Output of a DFT surrogate for possibly hypothetical materials (not calculations).

We ran ML-r2SCAN+rVV10 on Cu2 Sb2 Te5 (No. 12) and found that its elastic stiffness constant C12 is 26 GPa. We ran ML-r2SCAN+rVV10 on Pt1 Rh1 Te4 (No. 10) and found that its elastic stiffness constant C12 is 41 GPa. We ran ML-r2SCAN+U on Ba1 Cr2 Fe4 O4 Te8 (No. 2) and found that its elastic stiffness constant C12 is 20 GPa. When C10H15LiO2S (No. 2) is calculated with ML-r2SCAN+rVV10, the elastic stiffness constant C12 is 7 GPa. When Cu2 In1 (No. 221) is calculated with ML-r2SCAN, the elastic stiffness constant C12 is 102 GPa. We ran ML-r2SCAN+rVV10 on La4 Sb1 Te3 (No. 139) and found that its elastic stiffness constant C12 is 12 GPa. We ran ML-r2SCAN on tungsten diboride (WB2) (No. 38) and found that its elastic stiffness constant C12 is 174 GPa. We ran ML-r2SCAN on Ba1 Ga6 Mg2 O12 (No. 174) and found that its elastic stiffness constant C12 is 121 GPa.